hexagonal Mg-Pd-Ga compound Mg$_2$PdGa (P6$_3$/mmc); ML-DFT-r2SCAN; E$_f$: -0.53 eV per atom
PrOBr(001) [P4/nmm] on top of Ge(100) [Fd$\bar{3}$m]; ML-r²SCAN+rVV10 (remark: this method failed a lab check); separation work: 0.31 J m-2
(110) triclinic hafnium titanium tin oxide Hf$_9$TiSnO$_{21}$ surface (P$\bar{1}$), from the bulk band edges; ML-DFT-r2SCAN; ionization potential: 5.18 eV
triclinic Ga$_8$Cd$_8$AsP$_7$S$_8$ (P1); ML-DFT-r2SCAN; hole effective mass: 0.59 m_e